Assume the ML-estimated highest phonon frequency of Si₂H₂Se₃ is 261 meV. Cs6Rb3Cr4Bi2Br27 is characterized by a room-temperature ML-estimated highest zone-centre phonon frequency of 256 cm⁻¹.